Task: estimate the ML-r²SCAN result for Ga₂GeMgN₄ [Pc].
Answer: shear modulus G 102 GPa